W4FeGe in I422; ML-DFT-r2SCAN; longitudinal sound velocity vL: 5.23 km s⁻¹
Y8InS4 in I4/m, no. 87; ML-r2SCAN+rVV10; longitudinal sound velocity vL: 5.00 km s⁻¹
Ru2Ni7 in P-62m; ML-DFT-r2SCAN; longitudinal sound velocity vL: 6.03 km s⁻¹
Hf4RhTe2Se in P2/m; ML-r2SCAN+rVV10; longitudinal sound velocity vL: 3.85 km s⁻¹
Hg2In2Se5 in R3m, no. 160; ML-r2SCAN+rVV10; longitudinal sound velocity vL: 2.98 km s⁻¹
Ag2GeSn2S in P-3m1, no. 164; ML-DFT-r2SCAN; longitudinal sound velocity vL: 3.61 km s⁻¹
VPd2CoSe2 in Pmc2_1, no. 26; ML-DFT-r2SCAN; longitudinal sound velocity vL: 3.86 km s⁻¹
Co7Sn3 in C2/m; ML-DFT-r2SCAN; longitudinal sound velocity vL: 5.03 km s⁻¹
W3VTe4Se4 in P3m1; ML-r2SCAN+rVV10; longitudinal sound velocity vL: 3.10 km s⁻¹
Ba15La2Y3Te30Pb10 in Cmm2, no. 35; ML-DFT-r2SCAN; longitudinal sound velocity vL: 3.03 km s⁻¹
Sc2Co2IrPtGa2 in P-6, no. 174; ML-DFT-r2SCAN; longitudinal sound velocity vL: 4.78 km s⁻¹
SrCdAl in I4/mmm, no. 139; ML-DFT-r2SCAN; longitudinal sound velocity vL: 3.87 km s⁻¹
Nb2Ca3S8 in P1, no. 1; ML-DFT-r2SCAN; longitudinal sound velocity vL: 4.58 km s⁻¹
FeSn6Ge2 in P-62m, no. 189; ML-DFT-r2SCAN; longitudinal sound velocity vL: 3.36 km s⁻¹
Rh4GaPd5 in P4/mmm; ML-DFT-r2SCAN; longitudinal sound velocity vL: 5.15 km s⁻¹
NiLa3Al4 in R3m, no. 160; ML-DFT-r2SCAN; longitudinal sound velocity vL: 4.51 km s⁻¹
Nb3V2Mo in Cmmm, no. 65; ML-DFT-r2SCAN; longitudinal sound velocity vL: 5.45 km s⁻¹
K2Tm3HgIr2Ru in P-4m2, no. 115; ML-DFT-r2SCAN; longitudinal sound velocity vL: 2.97 km s⁻¹
Sr2Ga2S5 in P1, no. 1; ML-r2SCAN+rVV10; longitudinal sound velocity vL: 4.24 km s⁻¹
Mn2IrAu9 in P4/mmm; ML-DFT-r2SCAN; longitudinal sound velocity vL: 3.37 km s⁻¹
Rb3PdF6 in C2/m, no. 12; ML-DFT-r2SCAN; longitudinal sound velocity vL: 3.43 km s⁻¹
CuTe in P4_2/mmc, no. 131; ML-DFT-r2SCAN; longitudinal sound velocity vL: 3.03 km s⁻¹
W4Al3B4 in Immm; ML-DFT-r2SCAN; longitudinal sound velocity vL: 6.49 km s⁻¹
YbRe2 in P6_3/mmc, no. 194; ML-DFT-r2SCAN; longitudinal sound velocity vL: 4.08 km s⁻¹